# Machine-learning estimates for materials that may not exist

AlGaAs (Al content 12.5%)/In0.125Ga0.875As0.4375P0.5625 heterostructure, strained to Ge (110) by ML-HSE06 with spin–orbit coupling (remark: this method failed a lab check) → VBM of Al0.125Ga0.875As relative to In0.125Ga0.875As0.4375P0.5625 0.14 eV
InGaP (In content 12.5%)/AlGaP (Al content 75%) heterostructure, strained to GaP (001) by ML-HSE06 with spin–orbit coupling (remark: this method failed a lab check) → VBM of In0.125Ga0.875P relative to Al0.75Ga0.25P 0.51 eV
Ge0.9375Sn0.0625/Si0.875Ge0.125 on Si(110) by ML-HSE06 with spin–orbit coupling (remark: this method failed a lab check) → VBM of Ge0.9375Sn0.0625 relative to Si0.875Ge0.125 1.10 eV
In0.1875Ga0.8125As0.5625P0.4375/Al0.625Ga0.375As0.4375Sb0.5625 heterostructure, strained to AlP (001) by ML-HSE06 with spin–orbit coupling (remark: this method failed a lab check) → VBM of In0.1875Ga0.8125As0.5625P0.4375 relative to Al0.625Ga0.375As0.4375Sb0.5625 -0.68 eV
In0.625Al0.3125Ga0.0625As/ZnS0.4375Se0.5625 on InP(001) by ML-HSE06 with spin–orbit coupling (remark: this method failed a lab check) → VBM of In0.625Al0.3125Ga0.0625As relative to ZnS0.4375Se0.5625 0.70 eV
InP/ZnSeTe (Te content 37.5%) heterostructure, strained to InP (001) by ML-HSE06 with spin–orbit coupling (remark: this method failed a lab check) → VBM of InP relative to ZnSe0.625Te0.375 -0.08 eV
Mg0.125Zn0.875O/Mg0.125Cd0.125Zn0.75O on Mg0.125Zn0.875O(0001) by ML-HSE06 with spin–orbit coupling (remark: this method failed a lab check) → VBM of Mg0.125Zn0.875O relative to Mg0.125Cd0.125Zn0.75O -0.03 eV
Hg0.3125Zn0.375Cd0.3125S/Si0.03125Ge0.96875 on Si0.96875Ge0.03125(001) by ML-HSE06 with spin–orbit coupling (remark: this method failed a lab check) → VBM of Hg0.3125Zn0.375Cd0.3125S relative to Si0.03125Ge0.96875 -1.60 eV
InAsSb (Sb content 6.25%)/GaAsSb (Sb content 50%) heterostructure, strained to GaAs (110) by ML-HSE06 with spin–orbit coupling (remark: this method failed a lab check) → VBM of InAs0.9375Sb0.0625 relative to GaAs0.5Sb0.5 -0.10 eV
SiGe (Ge content 90.625%)/Al0.5Ga0.5As0.5625P0.4375 heterostructure, strained to Al0.9375Ga0.0625As (001) by ML-HSE06 with spin–orbit coupling (remark: this method failed a lab check) → VBM of Si0.09375Ge0.90625 relative to Al0.5Ga0.5As0.5625P0.4375 0.97 eV
Si0.1875Ge0.8125/Si0.34375Ge0.65625 on Ge(110) by ML-HSE06 with spin–orbit coupling (remark: this method failed a lab check) → VBM of Si0.1875Ge0.8125 relative to Si0.34375Ge0.65625 0.10 eV
AlPSb (Sb content 62.5%)/InAlAs (In content 37.5%) heterostructure, strained to InP (001) by ML-HSE06 with spin–orbit coupling (remark: this method failed a lab check) → VBM of AlP0.375Sb0.625 relative to In0.375Al0.625As 0.33 eV
SiGe (Ge content 21.875%)/SiGe (Ge content 71.875%) heterostructure, strained to Si0.5Ge0.5 (001) by ML-HSE06 with spin–orbit coupling (remark: this method failed a lab check) → VBM of Si0.78125Ge0.21875 relative to Si0.28125Ge0.71875 -0.39 eV
GaAsSb (Sb content 68.75%)/InAlAs (In content 81.25%) heterostructure, strained to GaSb (110) by ML-HSE06 with spin–orbit coupling (remark: this method failed a lab check) → VBM of GaAs0.3125Sb0.6875 relative to In0.8125Al0.1875As 0.57 eV
AlGaSb (Al content 68.75%)/InGaSb (In content 6.25%) heterostructure, strained to GaSb (001) by ML-HSE06 with spin–orbit coupling (remark: this method failed a lab check) → VBM of Al0.6875Ga0.3125Sb relative to In0.0625Ga0.9375Sb -0.32 eV
GaAs0.0625Sb0.9375/In0.0625Al0.9375As0.125Sb0.875 on ZnTe(001) by ML-HSE06 with spin–orbit coupling (remark: this method failed a lab check) → VBM of GaAs0.0625Sb0.9375 relative to In0.0625Al0.9375As0.125Sb0.875 0.42 eV
GaAs/In0.125Al0.3125Ga0.5625As heterostructure, strained to In0.125Ga0.875As (001) by ML-HSE06 with spin–orbit coupling (remark: this method failed a lab check) → VBM of GaAs relative to In0.125Al0.3125Ga0.5625As 0.18 eV
In0.5Ga0.5As0.3125Sb0.6875/AlGaAs (Al content 62.5%) heterostructure, strained to GaSb (001) by ML-HSE06 with spin–orbit coupling (remark: this method failed a lab check) → VBM of In0.5Ga0.5As0.3125Sb0.6875 relative to Al0.625Ga0.375As 0.51 eV
In0.5625Ga0.4375As0.875P0.125/InGaAs (In content 37.5%) heterostructure, strained to GaAs0.4375Sb0.5625 (001) by ML-HSE06 with spin–orbit coupling (remark: this method failed a lab check) → VBM of In0.5625Ga0.4375As0.875P0.125 relative to In0.375Ga0.625As -0.09 eV
In0.1875Al0.125Ga0.6875As0.625P0.375/Zn0.5Mg0.5S0.875Se0.125 heterostructure, strained to In0.25Al0.75P (001) by ML-HSE06 with spin–orbit coupling (remark: this method failed a lab check) → VBM of In0.1875Al0.125Ga0.6875As0.625P0.375 relative to Zn0.5Mg0.5S0.875Se0.125 1.77 eV
GaAsP (P content 6.25%)/Al0.5625Ga0.4375As0.375P0.625 heterostructure, strained to GaAs (001) by ML-HSE06 with spin–orbit coupling (remark: this method failed a lab check) → VBM of GaAs0.9375P0.0625 relative to Al0.5625Ga0.4375As0.375P0.625 0.50 eV
GaAsP (P content 81.25%)/In0.25Al0.75As0.5P0.5 heterostructure, strained to GaAs (001) by ML-HSE06 with spin–orbit coupling (remark: this method failed a lab check) → VBM of GaAs0.1875P0.8125 relative to In0.25Al0.75As0.5P0.5 0.39 eV
InGaAs (In content 25%)/InAlP (In content 12.5%) heterostructure, strained to ZnSe (110) by ML-HSE06 with spin–orbit coupling (remark: this method failed a lab check) → VBM of In0.25Ga0.75As relative to In0.125Al0.875P 1.03 eV
AlAsP (P content 6.25%)/GaP heterostructure, strained to InAs0.125P0.875 (001) by ML-HSE06 with spin–orbit coupling (remark: this method failed a lab check) → VBM of AlAs0.9375P0.0625 relative to GaP -0.36 eV
In0.375Ga0.625As0.8125Sb0.1875/AlGaAs (Al content 12.5%) heterostructure, strained to In0.25Al0.75As (001) by ML-HSE06 with spin–orbit coupling (remark: this method failed a lab check) → VBM of In0.375Ga0.625As0.8125Sb0.1875 relative to Al0.125Ga0.875As 0.32 eV
InAsSb (Sb content 12.5%)/Si0.875Ge0.09375Sn0.03125 heterostructure, strained to GaSb (001) by ML-HSE06 with spin–orbit coupling (remark: this method failed a lab check) → VBM of InAs0.875Sb0.125 relative to Si0.875Ge0.09375Sn0.03125 -0.18 eV
Ge/AlPSb (Sb content 31.25%) heterostructure, strained to GaAs (110) by ML-HSE06 with spin–orbit coupling (remark: this method failed a lab check) → VBM of Ge relative to AlP0.6875Sb0.3125 0.88 eV
GaAs/InAlN (In content 12.5%) heterostructure, strained to GaN (10−10) by ML-HSE06 with spin–orbit coupling (remark: this method failed a lab check) → VBM of GaAs relative to In0.125Al0.875N 1.41 eV
Al0.3125Ga0.6875As0.6875Sb0.3125/In0.375Al0.0625Ga0.5625As0.625P0.375 heterostructure, strained to Ge (110) by ML-HSE06 with spin–orbit coupling (remark: this method failed a lab check) → VBM of Al0.3125Ga0.6875As0.6875Sb0.3125 relative to In0.375Al0.0625Ga0.5625As0.625P0.375 0.43 eV
SiGe (Ge content 40.625%)/ZnCdS (Zn content 31.25%) heterostructure, strained to Ge (110) by ML-HSE06 with spin–orbit coupling (remark: this method failed a lab check) → VBM of Si0.59375Ge0.40625 relative to Zn0.3125Cd0.6875S 1.65 eV
Al0.0625Ga0.9375As0.5P0.5/In0.3125Ga0.6875As0.5P0.5 on InP(001) by ML-HSE06 with spin–orbit coupling (remark: this method failed a lab check) → VBM of Al0.0625Ga0.9375As0.5P0.5 relative to In0.3125Ga0.6875As0.5P0.5 0.08 eV
InGaAs (In content 81.25%)/In0.625Al0.375As0.6875P0.3125 heterostructure, strained to InP (001) by ML-HSE06 with spin–orbit coupling (remark: this method failed a lab check) → VBM of In0.8125Ga0.1875As relative to In0.625Al0.375As0.6875P0.3125 0.38 eV